According to ML-HSE, O9Sb2Si2Zr [C2/m, #12] has an electronic dielectric constant of 3.66.
According to ML-r²SCAN, amorphous (SiO2)0.755(CaO)0.181(P2O5)0.064 (remark: a learned potential made the glass) has a static dielectric constant of 5.26.
According to ML-HSE, bismuth incorporated on the tellurium sublattice in GeSr4Te2 [I-42d, #122] (remark: further charges may be stable) has a (1+/0) charge transition level above the VBM of 0.04 eV.
At the ML-r²SCAN level, CuNbPdPt [I-4m2, #119] shows a B0 of 224 GPa.
According to ML-r²SCAN, Na3Cd2PaS6 [C2/m] has an optical dielectric constant calculated with r2SCAN of 5.38.
At the ML-HSE06 with spin–orbit coupling level, the Hg0.1875Zn0.25Cd0.4375Mg0.125Te–Cd0.25Mg0.75Te heterointerface (substrate: CdTe(110)) (remark: this method failed a lab check) shows a VBO (Hg0.1875Zn0.25Cd0.4375Mg0.125Te − Cd0.25Mg0.75Te) of 0.54 eV.
According to ML-r2SCAN+rVV10 with HSE06 band edges, monolayer h-BN on TaS2 (remark: this method failed a lab check) has an n-type Schottky barrier height of 3.99 eV.
According to ML-r²SCAN, BaO4Si3 [P-62c, #190] has a hole eff. mass of 1.00 m0.
According to ML-r2SCAN+rVV10, Al3As5CdSn [P21, #4] has a G of 35.7 GPa.
According to ML-r2SCAN+rVV10 with HSE06 band edges, ML SnSe/Sb (0001) (remark: this method failed a lab check) has an n-type Schottky barrier height of 0.89 eV.
At the ML-r2SCAN with HSE06's shift level, amorphous (Y2O3)0.573(ZrO2)0.291(Al2O3)0.137 (remark: a learned potential made the glass; this method failed a lab check) shows a predicted Tauc band gap of 5.39 eV.
According to ML-r2SCAN+rVV10, a (011)-oriented Cu2PbTe4 surface [C2/c, #15] has an E_surf of 0.38 J/m².